Output of a DFT surrogate for possibly hypothetical materials (not calculations)

When strontium silver scandium sulfide (SrAgScS3) (P21/m) is calculated with ML-r2SCAN, the effective LO phonon energy ħω_LO is 34.4 meV.
We ran ML-r2SCAN on praseodymium nickel germanide (PrNi2Ge2) (I4/mmm) and found that its average elastic wave velocity vm is 2.93 km/s.